Source of all values: a machine-learned model estimating the named method's output, not calculations or measurements. Some random noise has been added.

System: the barium/silicon(100) heterointerface hosting the Ni interstitial (remark: an idealized interface); functional: ML-estimated DFT (r2SCAN); segregation energy (minimum dopant energy over interface sites minus its energy within the semiconductor): -1.2 eV.
For an interface between rhenium and germanium(110) containing In on the Ge sublattice (remark: an idealized interface), ML-estimated DFT (r2SCAN) gives the segregation energy (final minus initial energy as the dopant leaves the semiconductor interior for the best interface site) as -1.2 eV.
ML-estimated DFT (r2SCAN) puts the solute segregation energy (energy with the dopant at its preferred interface site less that with it in the semiconductor) for Na at an interstitial site placed at the titanium aluminide-on-silicon(100) interface (remark: an idealized interface) at about -1.0 eV.
Modelling one Na atom in an interstitial position at the interface between LaRh₂ and germanium(110) (remark: an idealized interface) with ML-estimated DFT (r2SCAN), one finds that the interface segregation energy is about -1.22 eV.
Based on ML-estimated DFT (r2SCAN), the interfacial segregation energy for Si on a host lattice site at the Al₂Si₂O₇/germanium(100) interface (remark: an idealized interface; a learned potential made the glass) is estimated at -2.6 eV.
For the segregation energy (minimum dopant energy over interface sites minus its energy within the semiconductor) for the strontium monosilicide/silicon(110) interface with one Mg atom in place of a host Si atom (remark: an idealized interface), the ML-estimated DFT (r2SCAN) value is -2.8 eV.
If you need the segregation energy (energy change on moving the dopant from inside the semiconductor to its most stable interface site) for an interstitial N atom in the interfacial region of TiNi₂Ga (relaxed from COD 1522461)/silicon(111) (remark: an idealized interface), ML-estimated DFT (r2SCAN) gives -0.50 eV.
The value we adopt for the ML-estimated DFT (r2SCAN) segregation energy (minimum dopant energy over interface sites minus its energy within the semiconductor) of the N-on-Si substitution sitting between the HfGe film and the silicon(110) surface (remark: an idealized interface) is -3.64 eV.
Question: For an interface between scandium tantalate and silicon(100) containing a single vanadium interstitial (remark: an idealized interface; a learned potential made the glass), what is the dopant segregation energy in ML-estimated DFT (r2SCAN)? Answer: -1.6 eV.
What does ML-estimated DFT (r2SCAN) give for the interfacial segregation energy (energy at the preferred interface site, taking the semiconductor interior as zero) of an interstitial Na atom at the gallium/SiGe(100) interface (remark: an idealized interface)? -2.0 eV.
ML-estimated DFT (r2SCAN) puts the interface segregation energy (lowest-energy interface site minus semiconductor bulk site) for a single Be atom replacing Si sitting between the hafnium nitride (rock salt) film and the silicon(111) surface (remark: an idealized interface) at -1.28 eV.
[ML-estimated DFT (r2SCAN)] The segregation energy (final minus initial energy as the dopant leaves the semiconductor interior for the best interface site) for P on a host lattice site at the interface of aluminum on silicon(111) (remark: an idealized interface) is -1.2 eV.
Within ML-estimated DFT (r2SCAN), the best-site segregation energy for Al occupying one Si site at the interface of silicon(110) with an overlayer of Nb₃Rh (remark: an idealized interface) comes to -1.3 eV.
The ML-estimated DFT (r2SCAN) prediction for the segregation energy (negative when the best interface site is more stable than a site inside the semiconductor) of a single Ta interstitial at the scandium antimonide/silicon(100) interface (remark: an idealized interface) is about -1.9 eV.
For reference, the ML-estimated DFT (r2SCAN) bulk-to-interface transfer energy (dopant energy at the best interface site minus that in the semiconductor) for C on a host lattice site at the plane of contact between chromium and germanium(100) (remark: an idealized interface) is about -1.53 eV.
Estimated segregation energy (negative when the best interface site is more stable than a site inside the semiconductor) for one Be atom in place of a host Si atom placed at the VCoSi-on-SiGe(110) interface (remark: an idealized interface) (ML-estimated DFT (r2SCAN)): -0.9 eV.
